Output of a DFT surrogate for known or invented materials:

compound & symmetry & functional & remark & result \\
\hline
NaCa(CO3)(OH) & Pc & ML-DFT-r2SCAN & - & bulk modulus 63 GPa \\
film of Sb2Te(0001) (P-3m1) on SrZn2P2(0001) (P-3m1) & - & ML-r2SCAN+rVV10 & this method failed a lab check & work of separation 0.50 J/m² \\